A fitted model's guesses.

When Mg2(TeO3)F2 in Pnma (300 K) is calculated with ML-DFT (r2SCAN), the LTC along the c-axis is 4.2 W m⁻¹ K⁻¹.

When Np3P4 in P2/c is calculated with ML-r2SCAN+rVV10, the density of states at the Fermi level is 0.417 per eV per atom.

We ran ML-hybrid DFT (HSE06) on C17H15N3S2 in P-1 and found that its predicted minimum direct band gap is 3.38 eV.

We ran ML-r2SCAN+rVV10 on RbTl2AgBr4 in Cmcm and found that its n-type DOS effective mass is 0.71 m_0.

We ran ML-r2SCAN+rVV10 with HSE06 band edges on a N-on-Se substitution (N_Se) in CsAl2Se2S in P-1 (growth conditions giving the lowest defect formation energy) (remark: further charges may be stable) and found that its energy of formation for net charge 0 with the electron chemical potential at the VBM is 2.28 eV.

When the CuZn(110)/ZrN(110) interface is calculated with ML-r2SCAN+rVV10 (remark: this method failed a lab check), the metal–substrate work of adhesion Wa (not exceeding 2σ_metal) is 2.80 J/m².

When Bi3ScSe6 in P2_1/m is calculated with ML-r2SCAN+rVV10, the predicted minimum vertical band gap in the presence of SOC is 0.56 eV.

When CsAlP2S7 in C2 is calculated with ML-r2SCAN+SOC, the r2SCAN gap with SOC is 2.75 eV.

When Hf7PbS14O in Pbca is calculated with ML-DFT (r2SCAN), the B/G ratio is 1.75.

When Y5Mg5Zn2Pd3Ru5 in Cmce is calculated with ML-DFT (r2SCAN), the plasmonic FOM (−Re ε/Im ε) at 633 nm is 0.24.

We ran ML-DFT (r2SCAN) on YRh2SbAs in P4/nmm and found that its density of states at the Fermi level with spin-orbit coupling is 0.483 per eV per atom.

We ran ML-r2SCAN+rVV10 shifted to the HSE06 gap on Cs3MnZr7I20 in P-1 and found that its lowest photon energy with direct absorption coefficient α_dir ≥ 10 μm⁻¹ is 2.27 eV.

We ran ML-r2SCAN+rVV10 on La6Bi5Se in C2/m and found that its electrical resistivity times electron MFP is 46.1 ×10⁻¹⁶ Ω m².

When YRh3B4 in P6_3/m is calculated with ML-DFT (r2SCAN), the free-carrier plasma energy without interband screening is 2.03 eV.

When ZrFe2Ga2 in I4/mmm is calculated with ML-DFT (r2SCAN), the interband ε2 at 1 eV is 33.6.

When Li2Po3SeBr9F8 in P-1 is calculated with ML-r2SCAN+rVV10, the D_calc is 5.02 g cm⁻³.

We ran ML-r2SCAN+rVV10 on Sr5SnO6 in C2/m and found that its longitudinal sound velocity is 5.50 km/s.

We ran ML-DFT (r2SCAN) on Y5V2ZnSe6 in Immm and found that its reflectance at a wavelength of 633 nm is 34.5 %.

When AgMnOW in P4/nmm is calculated with ML-DFT (r2SCAN), the D_calc is 10.9 g cm⁻³.

We ran ML-DFT (r2SCAN) on MgTi(BO3)2 in R-3 and found that its F_vib including zero-point energy at 200 K is 98.4 meV atom⁻¹.

We ran ML-DFT (r2SCAN) on Mg5Ag4Au in P4/mmm and found that its interband ε2 at 5 eV is 2.22.

When CsLi3S2 in C2/m is calculated with ML-DFT (r2SCAN), the upper limit of the phonon spectrum is 466 cm⁻¹.

When Sc4HfCo5 in P4/mmm is calculated with ML-DFT (r2SCAN), the ρλ along the worst axis is 22.9 ×10⁻¹⁶ Ω m².

We ran ML-DFT (r2SCAN) on Sc5Rh4Cu in P4/mmm and found that its interband ε2 at 5 eV is 13.4.